Output of a DFT surrogate for possibly hypothetical materials

formula  symmetry  system  method  remark  result
Bi2Te3(0001) covered by Cu3Sn(001)  -  -  ML-r²SCAN+rVV10 with HSE06 band edges  this method failed a lab check  Schottky barrier Φn -0.72 eV
β-In0.5Ga1.5O3/β-Al0.75In0.25GaO3 on β-Al0.5In0.5GaO3(010)  -  -  an ML model of a dielectric-dependent hybrid with spin–orbit coupling  this method failed a lab check  barrier height for holes going from β-In0.5Ga1.5O3 to β-Al0.75In0.25GaO3 -0.02 eV
MgHgZn2Se4  I-42m, No. 121  point defect N_Se, in the growth that favours it most  ML-r²SCAN+rVV10 with HSE06 band edges  further charges may be stable  formation energy for EF in the middle of the band gap 3.11 eV
BaB2O4(11-20) covered by hexagonal NbN(10-12)  -  -  ML-r²SCAN+rVV10 with HSE06 band edges  this method failed a lab check  Schottky barrier Φn 1.24 eV
amorphous Si0.403C0.284N0.313:H (33 at.% H, 2.571 g/cc)  -  -  ML-r²SCAN+rVV10  a learned potential made the glass  E-modulus 192 GPa
MgIn2Te4 (magnesium indium telluride)  I-4, No. 82  -  ML-r²SCAN+rVV10  without LO-TO splitting  highest phonon wavenumber at q = 0 (without LO–TO splitting) 247 cm⁻¹
amorphous Ga11Si74Se15  -  -  ML-r²SCAN+rVV10  a learned potential made the glass  formation energy per atom (E_form) 0.04 eV atom⁻¹
K(110) on LiYF4(112) (scheelite structure)  -  -  ML-r²SCAN+rVV10 with HSE06 band edges  -  Schottky barrier Φn 1.91 eV
titanite-type CaAlTaO5  -  point defect W_Ta  ML-r²SCAN with HSE06 band edges  further charges may be stable  charge-state transition level (+/0) referenced to the VBM 3.91 eV
amorphous phosphorus hafnium silicon oxide (P0.36Hf0.33Si0.31O2.18)  -  -  ML-r²SCAN+rVV10  a learned potential made the glass  E-modulus 69 GPa
SbN (antimony nitride)  F-43m, No. 216  -  ML-HSE06  -  predicted VBM–CBM gap 1.07 eV
Cu (copper)  -  single manganese impurity atom  ML-r²SCAN  -  ΔH_sol (elemental solute reference) 0.16 eV
HfTiO4 (hafnium titanate)  P-1, No. 2  point defect Li_i  an ML model of the study of a defect (r²SCAN, against HSE06's band edges)  further charges may be stable  ΔEf of the defect at midgap under optimal growth conditions for its formation -0.42 eV
Ta4MoRh4Se3O28  C222, No. 21  -  ML-r²SCAN+rVV10  -  mh 4.9 m0
Ti2RhIr2PdAl2  P-4m2, No. 115  -  ML-r²SCAN  -  compression modulus 219 GPa
Sc2Te2Se  P3112  -  ML-HSE06  -  predicted VBM–CBM gap 0.82 eV
BaPtO3 (barium platinate)  C2/m, No. 12  -  ML-r²SCAN  -  electron effective mass 2.10 m0
Pr9Hf2Re6PdO33  P-1, No. 2  -  ML-r²SCAN  -  shear modulus G 73 GPa
Sr4Ca6Sc15Ge15  P63/mcm, No. 193  -  ML-r²SCAN  -  formation energy per atom -0.81 eV atom⁻¹
PtInO  P213  -  ML-r²SCAN  -  average linear thermal expansion coefficient at 300 K 8.3 ×10⁻⁶ K⁻¹
monolayer TiS3 on TaN(110)  -  -  ML-r²SCAN+rVV10 with HSE06 band edges  this method failed a lab check  Schottky barrier Φn -0.03 eV
MgSc9N(0001) surface  R-3m, No. 166  -  ML-r²SCAN  -  E_surf 1.17 J/m2
Ru (ruthenium)  P63/mmc, No. 194  single chromium impurity atom  ML-r²SCAN  -  ΔH_sol (elemental solute reference) 0.19 eV
LaNbO4(22-1)/PbTi3O7(001) stack  -  -  ML-r²SCAN+rVV10 with HSE06 band edges  -  barrier height for holes going from LaNbO4 to PbTi3O7 -1.10 eV
GdVAl3  I4mm, No. 107  -  ML-r²SCAN  -  shear modulus G 54 GPa
Li5ScS4(010) surface  Pmmn, No. 59  -  ML-r²SCAN+rVV10  -  ionization potential 5.84 eV
amorphous calcium titanium zirconium oxide (Ca0.64Ti0.25Zr0.11O1.36)  -  -  ML-r²SCAN with HSE06's shift  a learned potential made the glass; this method failed a lab check  predicted Tauc bandgap Eg 4.75 eV
Ga2FeNiIrPt  Cmc21  -  ML-r²SCAN  -  compression modulus 203 GPa
TiGeN  P3m1, No. 156  -  ML-PBEsol with spin–orbit coupling  -  electrical resistivity at 300 K 22.3 micro-ohm cm
FeZrSbO6  P1, No. 1  point defect H_i  an ML model of the study of a defect (r²SCAN, against HSE06's band edges)  further charges may be stable  ΔEf of the defect at midgap under optimal growth conditions for its formation -0.03 eV
Cs4CO4  P21/c, No. 14  -  ML-r²SCAN+rVV10  -  electron effective mass 0.58 m0
CrHf3S6  R-3  -  ML-r²SCAN  -  formation energy per atom -1.63 eV atom⁻¹